Machine-learning estimates, not calculations

crystal	space group	case	theory	result
4H-SiC	P6_3mc, #186	migration of the Nb_Si–v_Si pair, -1 charge state	ML-estimated r2SCAN	migration barrier 4.09 eV
beta-Ga2O3	-	sodium–vacancy defect pair (Na_Ga–v_O)	ML-HSE06	binding energy E_b for neutral defects (energy cost of separating the pair) 5.47 eV